- GeV3O9 (Cc): ML-r2SCAN+U and HSE06 maximum longitudinal piezoelectric coefficient d33* 2.2 pC/N
- Hf2C (P-3m1): ML-r2SCAN meta-GGA energy of the lowest plasmon mode 18.3 eV
- Ga5PdY (P4/mmm): ML-r2SCAN meta-GGA estimated band gap including spin-orbit coupling 0.00 eV
- WMo2HfSr4O12 (I4/mmm): ML-r2SCAN meta-GGA energy by which FM order is favored over the best competing order -168 meV per magnetic atom
- Ag2Zn3La10Sr5 (Imm2): ML-r2SCAN meta-GGA elastic stiffness constant C66 15.8 GPa
- Ca3Fe (Cmcm): ML-r2SCAN meta-GGA figure of merit ρλ along the optimal transport axis 32.2 ×10⁻¹⁶ Ω m²
- Ga2AlMg3Sr8As4 (P4/mmm): ML-r2SCAN meta-GGA R(450 nm) 37.9 %
- C12H11FN4S (P-1): ML-r2SCAN+rVV10 shifted to the HSE06 gap n at 589 nm 1.95